Estimates, from a fitted model

For each compound: ML-estimated energy gap [eV]; ML-estimated polycrystalline bulk modulus [gigapascals]; ML-estimated Debye θ [kelvin]; ML-estimated Young's modulus [GPa]
RuO<sub>1.8</sub>Se<sub>0.2</sub> 0.92, 240, 500, 243
ScBrF 2.00, 30, 250, 53
MoFe(BiO3)2 1.07, 100, 300, 109
RbGa3O5 4.56, 80, 380, 108
RbAsS2 2.41, 14, 160, 18.9
ScAg<sub>0.2</sub>Tl<sub>0.8</sub>S<sub>2</sub> 1.59, 58, 250, 77
SrTe<sub>0.8</sub>Se<sub>0.2</sub> 3.47, 39, 210, 57
K<sub>2</sub>SeI<sub>6</sub> 1.32, 14, 110, 14.7
YBeAgSe<sub>3</sub> 2.10, 57, 230, 67
Ca<sub>3</sub>Ni<sub>2</sub>Cl<sub>2</sub>O<sub>4</sub> 2.26, 70, 370, 100
SnH<sub>5</sub>CI<sub>2.1</sub>Br<sub>0.9</sub>N<sub>2</sub> 1.79, 10, 150, 13.8
Ba<sub>3</sub>SnSb<sub>1.8</sub>Ga<sub>0.2</sub>Se<sub>8</sub> 1.17, 36, 190, 45.1
WS1.54Se0.46 1.97, 58, 250, 101
Zr0.4Ti0.6S3 1.32, 46, 320, 65
K<sub>8</sub>TiP<sub>4</sub> 1.19, 20, 230, 23.8
In<sub>2</sub>Nd(PO<sub>4</sub>)<sub>3</sub> (P6<sub>3</sub>/m, no. 176) 4.62, 90, 440, 114
SrCo<sub>0.2</sub>Mn<sub>0.8</sub>O<sub>3</sub> 1.53, 140, 460, 170
Dy<sub>3</sub>GaSe<sub>6</sub> 2.01, 64, 230, 73
Ca<sub>0.1</sub>Sr<sub>0.9</sub>Fe<sub>2</sub>As<sub>2</sub> 0.29, 64, 260, 86
AsSiAgS 1.99, 64, 250, 62
Sc1.9Yb0.1O3 5.50, 190, 660, 228
BaFeIO<sub>2</sub> 2.12, 49, 220, 57
SrBa<sub>1.9</sub>Ca<sub>0.1</sub>As<sub>2</sub> 1.32, 32, 190, 44.0
Ba<sub>2</sub>Zr<sub>0.08</sub>Hf<sub>0.92</sub>TiO<sub>6</sub> (Fm-3m, no. 225) 3.32, 160, 480, 262